Task: estimate the ML-r²SCAN result for a-SiO₂/(La,Tc)Ox/a-HfO₂ (La:Tc = 50:50 in the interlayer) (remark: a learned potential made the glass; this method failed a lab check; the HfO2 is largely crystalline).
Answer: threshold shift -0.470 V

Q: What does ML-r²SCAN give for a-SiO₂/(Nb,Tc)Ox/a-HfO₂ (Nb:Tc = 75:25 in the interlayer) (remark: a learned potential made the glass; this method failed a lab check; the HfO2 is largely crystalline)?
A: The threshold shift is -0.294 V.

Task: estimate the ML-r²SCAN result for a-SiO₂/(Al,Ti)Ox/a-HfO₂ (Al:Ti = 50:50 in the interlayer) (remark: a learned potential made the glass; this method failed a lab check; the HfO2 is largely crystalline).
Answer: threshold shift 0.081 V

Task: estimate the ML-r²SCAN result for a-SiO₂/(Gd,Dy)Ox/a-HfO₂ (Gd:Dy = 50:50 in the interlayer) (remark: a learned potential made the glass; this method failed a lab check; the HfO2 is largely crystalline).
Answer: threshold shift -0.414 V

Task: estimate the ML-r²SCAN result for a-SiO₂/(Ga,P)Ox/a-HfO₂ (Ga:P = 75:25 in the interlayer) (remark: a learned potential made the glass; this method failed a lab check; the HfO2 is largely crystalline).
Answer: threshold shift -0.002 V

Q: What does ML-r²SCAN give for a-SiO₂/(Be,Th)Ox/a-HfO₂ (Be:Th = 75:25 in the interlayer) (remark: a learned potential made the glass; this method failed a lab check; the HfO2 is largely crystalline)?
A: The threshold shift is -0.070 V.

Q: What does ML-r²SCAN give for amorphous SiO2/HfO2 with an oxide layer of 50% Ca and 50% Sc (remark: a learned potential made the glass; this method failed a lab check; the HfO2 is largely crystalline)?
A: The threshold shift is -0.524 V.

Q: What does ML-r²SCAN give for a-SiO₂/SnO_x/a-HfO₂ (10.9×10¹⁴ Sn atoms/cm² in the interlayer) (remark: a learned potential made the glass; this method failed a lab check; the HfO2 is largely crystalline)?
A: The threshold shift is -0.016 V.

Q: What does ML-r²SCAN give for a-SiO₂/(Be,Gd)Ox/a-HfO₂ (Be:Gd = 75:25 in the interlayer) (remark: a learned potential made the glass; this method failed a lab check; the HfO2 is largely crystalline)?
A: The threshold shift is -0.089 V.

Task: estimate the ML-r²SCAN result for amorphous SiO2/HfO2 with an oxide layer of 75% Th and 25% Bi (remark: a learned potential made the glass; this method failed a lab check; the HfO2 is largely crystalline).
Answer: threshold shift -0.505 V

Q: What does ML-r²SCAN give for amorphous SiO2/HfO2 with an oxide layer of 50% Ce and 50% Ti (remark: a learned potential made the glass; this method failed a lab check; the HfO2 is largely crystalline)?
A: The threshold shift is -0.388 V.

Task: estimate the ML-r²SCAN result for a-SiO₂/(Te,Ti)Ox/a-HfO₂ (Te:Ti = 75:25 in the interlayer) (remark: a learned potential made the glass; this method failed a lab check; the HfO2 is largely crystalline).
Answer: threshold shift -0.784 V

Task: estimate the ML-r²SCAN result for a-SiO₂/(Rb,Yb)Ox/a-HfO₂ (Rb:Yb = 75:25 in the interlayer) (remark: a learned potential made the glass; this method failed a lab check; the HfO2 is largely crystalline).
Answer: threshold shift -1.751 V

Task: estimate the ML-r²SCAN result for a-SiO₂/(Ge,Yb)Ox/a-HfO₂ (interlayer with Ge:Yb = 50:50 and 3.6×10¹⁴ cations cm⁻²) (remark: a learned potential made the glass; this method failed a lab check; the HfO2 is largely crystalline).
Answer: threshold shift -0.124 V

Task: estimate the ML-r²SCAN result for a-SiO₂/(Ho,Sc)Ox/a-HfO₂ (Ho:Sc = 75:25 in the interlayer) (remark: a learned potential made the glass; this method failed a lab check; the HfO2 is largely crystalline).
Answer: threshold shift -0.303 V

Task: estimate the ML-r²SCAN result for amorphous SiO2/HfO2 with an oxide layer of V, at 10.9×10¹⁴ cations/cm² (remark: a learned potential made the glass; this method failed a lab check; the HfO2 is largely crystalline).
Answer: threshold shift -0.233 V

Q: What does ML-r²SCAN give for a-SiO₂/(Ba,Te)Ox/a-HfO₂ (Ba:Te = 50:50 in the interlayer) (remark: a learned potential made the glass; this method failed a lab check; the HfO2 is largely crystalline)?
A: The threshold shift is -1.040 V.

Q: What does ML-r²SCAN give for a-SiO₂/(Ra,Dy)Ox/a-HfO₂ (Ra:Dy = 75:25 in the interlayer) (remark: a learned potential made the glass; this method failed a lab check; the HfO2 is largely crystalline)?
A: The threshold shift is -0.944 V.

Q: What does ML-r²SCAN give for a-SiO₂/(Pr,Nb)Ox/a-HfO₂ (Pr:Nb = 75:25 in the interlayer) (remark: a learned potential made the glass; this method failed a lab check; the HfO2 is largely crystalline)?
A: The threshold shift is -0.463 V.

Q: What does ML-r²SCAN give for amorphous SiO2/HfO2 with an oxide layer of 75% Li and 25% La (remark: a learned potential made the glass; this method failed a lab check; the HfO2 is largely crystalline)?
A: The threshold shift is -0.836 V.

Q: What does ML-r²SCAN give for a-SiO₂/(Ca,Ti)Ox/a-HfO₂ (Ca:Ti = 50:50 in the interlayer) (remark: a learned potential made the glass; this method failed a lab check; the HfO2 is largely crystalline)?
A: The threshold shift is -0.442 V.

Task: estimate the ML-r²SCAN result for a-SiO₂/(Mo,La)Ox/a-HfO₂ (interlayer with Mo:La = 50:50 and 3.6×10¹⁴ cations cm⁻²) (remark: a learned potential made the glass; this method failed a lab check; the HfO2 is largely crystalline).
Answer: threshold shift -0.439 V

Task: estimate the ML-r²SCAN result for a-SiO₂/(Sn,Ga)Ox/a-HfO₂ (Sn:Ga = 75:25 in the interlayer) (remark: a learned potential made the glass; this method failed a lab check; the HfO2 is largely crystalline).
Answer: threshold shift 0.019 V

Task: estimate the ML-r²SCAN result for a-SiO₂/(Ca,Ta)Ox/a-HfO₂ (Ca:Ta = 75:25 in the interlayer) (remark: a learned potential made the glass; this method failed a lab check; the HfO2 is largely crystalline).
Answer: threshold shift -0.703 V

Task: estimate the ML-r²SCAN result for a-SiO₂/(B,Sr)Ox/a-HfO₂ (interlayer with B:Sr = 50:50 and 10.9×10¹⁴ cations cm⁻²) (remark: a learned potential made the glass; this method failed a lab check; the HfO2 is largely crystalline).
Answer: threshold shift -0.783 V

Task: estimate the ML-r²SCAN result for a-SiO₂/(Sr,Tm)Ox/a-HfO₂ (Sr:Tm = 75:25 in the interlayer) (remark: a learned potential made the glass; this method failed a lab check; the HfO2 is largely crystalline).
Answer: threshold shift -0.974 V

Q: What does ML-r²SCAN give for a-SiO₂/(W,Pm)Ox/a-HfO₂ (W:Pm = 75:25 in the interlayer) (remark: a learned potential made the glass; this method failed a lab check; the HfO2 is largely crystalline)?
A: The threshold shift is -0.279 V.

Task: estimate the ML-r²SCAN result for a-SiO₂/(Al,Sm)Ox/a-HfO₂ (Al:Sm = 75:25 in the interlayer) (remark: a learned potential made the glass; this method failed a lab check; the HfO2 is largely crystalline).
Answer: threshold shift -0.081 V

Task: estimate the ML-r²SCAN result for a-SiO₂/(Ag,Sc)Ox/a-HfO₂ (Ag:Sc = 75:25 in the interlayer) (remark: a learned potential made the glass; this method failed a lab check; the HfO2 is largely crystalline).
Answer: threshold shift -0.853 V

Q: What does ML-r²SCAN give for a-SiO₂/(Sr,Dy)Ox/a-HfO₂ (Sr:Dy = 75:25 in the interlayer) (remark: a learned potential made the glass; this method failed a lab check; the HfO2 is largely crystalline)?
A: The threshold shift is -1.004 V.

Task: estimate the ML-r²SCAN result for amorphous SiO2/HfO2 with an oxide layer of 50% Pb and 50% Zr (remark: a learned potential made the glass; this method failed a lab check; the HfO2 is largely crystalline).
Answer: threshold shift -0.528 V

Task: estimate the ML-r²SCAN result for amorphous SiO2/HfO2 with an oxide layer of 75% Ge and 25% Be (remark: a learned potential made the glass; this method failed a lab check; the HfO2 is largely crystalline).
Answer: threshold shift 0.012 V